Surrogate-model predictions

1. Fm-3m ScSb(100) on P-62m TaN(10-11): ML-estimated r²SCAN+rVV10 work per unit area to separate the interface into two free surfaces 1.8 J/m2
2. Nb₂C (100)/trigonal SiO₂ (10-10) interface: ML-estimated r²SCAN+rVV10 (remark: this method failed a lab check: work of separation) work per unit area to separate the interface into two free surfaces 3.2 J/m2
3. LaPd₃ (100)/TaP (001) interface: ML-estimated r²SCAN+rVV10 work per unit area to separate the interface into two free surfaces 4.4 J/m2
4. Ti₄O₅ (001)/PdS (100) interface: ML-estimated r²SCAN+rVV10 (remark: this method failed a lab check: work of separation) work per unit area to separate the interface into two free surfaces 2.1 J/m2
5. ScAl₃N₄ (010) [wurtzite (11-20)]/Ag₂SO₄ (001) interface: ML-estimated r²SCAN+rVV10 work per unit area to separate the interface into two free surfaces 1.5 J/m2
6. CaF₂ (110) with a Li (110) overlayer: ML-estimated r²SCAN+rVV10 (remark: this method failed a lab check: a work of adhesion's change between two substrates) reversible work per unit area to separate the interface into two free surfaces 0.8 J/m2
7. HfC (100)/PtO₂ (110) interface: ML-estimated r²SCAN+rVV10 (remark: this method failed a lab check: work of separation) work per unit area to separate the interface into two free surfaces 2.7 J/m2
8. YIr₂ (110)/Ag₂BaSnSe₄ (001) interface: ML-estimated r²SCAN+rVV10 (remark: this method failed a lab check: work of separation) work per unit area to separate the interface into two free surfaces 2.1 J/m2
9. BaMoO₃ (100)/LaYO₃ (100) interface: ML-estimated r²SCAN+rVV10 (remark: this method failed a lab check: work of separation) work per unit area to separate the interface into two free surfaces 1.5 J/m2
10. InTe (110)/CdZnTe₂ (001) [zincblende (100)] interface: ML-estimated r²SCAN+rVV10 (remark: this method failed a lab check: work of separation) work per unit area to separate the interface into two free surfaces 0.5 J/m2
11. LuIr₂ (110)/Ca₂Ta₂O₇ (110) interface: ML-estimated r²SCAN+rVV10 (remark: this method failed a lab check: work of separation) work per unit area to separate the interface into two free surfaces 1.4 J/m2
12. ThRh₃ (100)/Rb₂Te (110) interface: ML-estimated r²SCAN+rVV10 (remark: this method failed a lab check: work of separation) work per unit area to separate the interface into two free surfaces 1.2 J/m2
13. SrSnO₃ (001) with a CoAl (110) overlayer: ML-estimated r²SCAN+rVV10 (remark: this method failed a lab check: a work of adhesion's change between two substrates) reversible work per unit area to separate the interface into two free surfaces 2.4 J/m2
14. β-W (111)/Be (0001) interface: ML-estimated r²SCAN+rVV10 work per unit area to separate the interface into two free surfaces 4.7 J/m2
15. GaSb (110)/Cu₂HgSiTe₄ (110) interface: ML-estimated r²SCAN+rVV10 work per unit area to separate the interface into two free surfaces 0.7 J/m2
16. VRh₃ (100)/Tc (0001) interface: ML-estimated r²SCAN+rVV10 work per unit area to separate the interface into two free surfaces 5.4 J/m2
17. MoB₂ (10−14) with a CuPd (110) overlayer: ML-estimated r²SCAN+rVV10 (remark: this method has passed no lab check, and failed one on pairs that react) reversible work per unit area to separate the interface into two free surfaces 3.4 J/m2
18. FeCo (110)/Pt₅Se₄ (001) interface: ML-estimated r²SCAN+rVV10 work per unit area to separate the interface into two free surfaces 2.4 J/m2
19. TmTl (111)/GeSe (100) interface: ML-estimated r²SCAN+rVV10 (remark: this method failed a lab check: work of separation) work per unit area to separate the interface into two free surfaces 1.7 J/m2
20. P21/m MoTe2(001) on I4/mmm K2UO4(001): ML-estimated r²SCAN+rVV10 (remark: this method failed a lab check: work of separation) work per unit area to separate the interface into two free surfaces 0.3 J/m2
21. I4/mmm In(110) on Im-3m Ta(100): ML-estimated r²SCAN+rVV10 work per unit area to separate the interface into two free surfaces 3 J/m2
22. Si (110)/PdS (110) interface: ML-estimated r²SCAN+rVV10 work per unit area to separate the interface into two free surfaces 2 J/m2
23. Zr₅Te₄ (110)/Ca (110) interface: ML-estimated r²SCAN+rVV10 work per unit area to separate the interface into two free surfaces 1.1 J/m2
24. Ni₃S₂ (01-12)/PtSi (011) interface: ML-estimated r²SCAN+rVV10 work per unit area to separate the interface into two free surfaces 2.5 J/m2
25. ZnSiN₂ (010)/NiSi₃P₄ (100) interface: ML-estimated r²SCAN+rVV10 work per unit area to separate the interface into two free surfaces 1.6 J/m2
26. TiAl (110)/Nb₃B₂ (100) interface: ML-estimated r²SCAN+rVV10 work per unit area to separate the interface into two free surfaces 3.8 J/m2
27. Fm-3m Ag(100) on Pm-3m TmTl(111): ML-estimated r²SCAN+rVV10 work per unit area to separate the interface into two free surfaces 1.9 J/m2
28. Pnma PtSi(100) on Fm-3m Rh(100): ML-estimated r²SCAN+rVV10 work per unit area to separate the interface into two free surfaces 4.3 J/m2
29. Fm-3m Pt(100) on Fm-3m LaH2(111): ML-estimated r²SCAN+rVV10 work per unit area to separate the interface into two free surfaces 4.1 J/m2
30. Co₂AlSi₂ (0001)/AgScSe₂ (0001) interface: ML-estimated r²SCAN+rVV10 (remark: this method failed a lab check: work of separation) work per unit area to separate the interface into two free surfaces 1.4 J/m2
31. P63/mmc Tb(0001) on 6H SiC(10-10): ML-estimated r²SCAN+rVV10 (remark: this method failed a lab check: work of separation) work per unit area to separate the interface into two free surfaces 4.6 J/m2
32. PrMg₂ (111)/fcc Co (100) interface: ML-estimated r²SCAN+rVV10 work per unit area to separate the interface into two free surfaces 3.2 J/m2